Machine-learning estimates, not calculations

According to estimated DFT-r2SCAN, interstitial Ti diffusion in polar orthorhombic hafnium dioxide (space group Pca21) (neutral) has a migration barrier of 2.3 eV.
According to ML-DFT-HSE06, the C-Cl pair (C_O–Cl_O) in wurtzite beryllia has a binding energy for (C_O-Cl_O)⁰ from C_O¹⁻ + Cl_O¹⁺ (isolated defects minus complex) of 1.29 eV.
According to surrogate DFT-HSE06, the Na-Ta pair (Na_Zr–Ta_Zr) in monoclinic zirconium oxide (space group P21/c) (remark: shallow levels aren't counted) has a transition level ε(2−/3−) measured from the VBM of 5.17 eV.
According to estimated DFT-HSE06, the Ag-Nb pair (Ag_W–Nb_W) in 2H-tungsten(IV) selenide has a binding energy for EF at the VBM (isolated defects minus complex) of 0.5 eV.
At the ML-predicted DFT-HSE06 level, the Al-Co pair (Al_Zn–Co_i) in sphalerite (zinc(II) sulfide) (remark: shallow levels aren't counted) shows a transition level ε(1+/0) measured from the VBM of 2.65 eV.
According to ML-predicted DFT-HSE06, the As-vacancy pair (As_Sc–V_Sc) in C-type scandium(III) oxide has a binding energy for (As_Sc-V_Sc)³⁺ from As_Sc²⁺ + V_Sc¹⁺ (isolated defects minus complex) of 0.34 eV.
According to ML-predicted DFT-HSE06, Ca on Ga's site next to Te on As's site in zinc-blende GaAs (space group F-43m) has a binding energy for (Ca_Ga-Te_As)⁰ from Ca_Ga¹⁻ + Te_As¹⁺ (isolated defects minus complex) of 0.43 eV.
According to estimated DFT-HSE06, the As-F pair (As_Al–F_O) in sapphire (aluminium oxide) has a binding energy for EF at the VBM (isolated defects minus complex) of -0.96 eV.
At the estimated DFT-HSE06 level, the Ge–vacancy pair moving on the Zn sublattice in zinc-blende ZnTe (space group F-43m) (-2 charge state) shows a migration barrier of 1.61 eV.
At the estimated DFT-HSE06 level, Ba on Al's site next to Cl on N's site in wurtzite AlN (space group P63mc) (remark: shallow levels aren't counted) shows a transition level ε(1+/0) measured from the VBM of 5.18 eV.
At the ML-estimated DFT-HSE06 level, Lu on Mg's site next to interstitial Co in MgO (space group Fm-3m) (remark: shallow levels aren't counted) shows a transition level ε(4+/3+) measured from the VBM of 0.4 eV.
According to ML-estimated DFT-r2SCAN, interstitial C diffusion in rutile stannic oxide (space group P42/mnm) (+2 charge state) has a migration barrier of 1.25 eV.
At the ML-DFT-HSE06 level, the Be-Ni pair (Be_i–Ni_i) in hexagonal gallium(III) nitride (remark: shallow levels aren't counted) shows a transition level ε(4+/3+) measured from the VBM of 0.06 eV.
At the surrogate DFT-r2SCAN level, interstitial Y diffusion in ordered crystalline indium gallium zinc oxide (space group P2/m) (+3 charge state) shows a migration barrier of 1.42 eV.
At the ML-DFT-HSE06 level, As migration by the vacancy mechanism in ZnSe (space group F-43m) (zinc-blende, on Se's site, paired with a vacancy of Se, charge -1) shows a migration barrier of 2.36 eV.
At the surrogate DFT-HSE06 level, As on Si's site next to Sc on Si's site in 3C-SiC (space group F-43m) (remark: shallow levels aren't counted) shows a transition level ε(1+/0) measured down from the CBM of 2.11 eV.
According to estimated DFT-HSE06, the P-K pair (P_O–K_i) in anatase (titania) has a binding energy for Fermi level at the host's own trapped hole's level (isolated defects minus complex) of -0.56 eV.
According to ML-DFT-HSE06, the Te-vacancy pair (Te_Ge–V_Ge) in α-germanium (remark: shallow levels aren't counted) has a transition level ε(1−/2−) measured from the VBM of 0.43 eV.
At the ML-estimated DFT-HSE06 level, Fe on Si's site next to N on O's site in alpha-quartz SiO2 (space group P3221) shows a binding energy for EF at the VBM (isolated defects minus complex) of 1.12 eV.
According to ML-DFT-HSE06, the Si-Sn pair (Si_C–Sn_C) in C (carbon) (space group Fd-3m) has a binding energy for (Si_C-Sn_C)²⁺ from Si_C⁰ + Sn_C⁰ + 2 h⁺ (isolated defects minus complex) of -1.79 eV.
According to ML-DFT-HSE06, the F-Mg pair (F_O–Mg_Ge) in α-quartz germanium oxide (space group P3121) has a binding energy for (F_O-Mg_Ge)¹⁺ from F_O¹⁺ + Mg_Ge⁰ (isolated defects minus complex) of 1.55 eV.
According to surrogate DFT-HSE06, the Ni-Ni pair (Ni_i–Ni_i) in ceria (cerium(IV) oxide) (space group Fm-3m) (remark: shallow levels aren't counted) has a transition level ε(2+/1+) measured from the VBM of 2.37 eV.
According to ML-predicted DFT-HSE06, C on Si's site next to O on Si's site in diamond cubic Si (space group Fd-3m) (remark: shallow levels aren't counted) has a transition level ε(1−/2−) measured from the VBM of 1.09 eV.
According to ML-DFT-HSE06, the Sr-vacancy pair (Sr_Mo–V_Mo) in molybdenite (molybdenum(IV) sulfide) (space group P63/mmc) (remark: shallow levels aren't counted) has a transition level ε(0/1−) measured from the VBM of 0.36 eV.
According to estimated DFT-HSE06, the B-Na pair (B_W–Na_W) in 2H-tungsten disulphide (remark: shallow levels aren't counted) has a transition level ε(2−/3−) measured from the VBM of 1.14 eV.
According to ML-estimated DFT-HSE06, interstitial F next to interstitial O in zinc-blende SiGe (space group F-43m) (an ordered alloy) (remark: shallow levels aren't counted) has a transition level ε(1+/1−) measured from the VBM of 0.39 eV.
At the ML-predicted DFT-HSE06 level, the P-N pair (P_Si–N_i) in β-trisilicon tetranitride shows a binding energy for (P_Si-N_i)⁰ from P_Si¹⁺ + N_i¹⁻ (isolated defects minus complex) of 1.53 eV.
According to ML-predicted DFT-r2SCAN, La migration by the interstitial mechanism in Y3Al5O12 (space group Ia-3d) (garnet, charge +3) has a migration barrier of 1.67 eV.
At the ML-DFT-HSE06 level, P on O's site next to interstitial K in wurtzite ZnO (space group P63mc) shows a binding energy for (P_O-K_i)⁴⁺ from P_O³⁺ + K_i¹⁺ (isolated defects minus complex) of -0.69 eV.
At the surrogate DFT-HSE06 level, Ge on In's site next to interstitial Cu in bixbyite In2O3 (space group Ia-3) (remark: shallow levels aren't counted) shows a transition level ε(3+/2+) measured from the VBM of 1.11 eV.
At the ML-predicted DFT-HSE06 level, the La-Si pair (La_Ga–Si_Ga) in monoclinic gallia shows a binding energy for (La_Ga-Si_Ga)²⁺ from La_Ga¹⁺ + Si_Ga¹⁺ (isolated defects minus complex) of -0.05 eV.
At the estimated DFT-r2SCAN level, interstitial Fe diffusion in zircon-type ZrSiO4 (space group I41/amd) (+2 charge state) shows a migration barrier of 0.48 eV.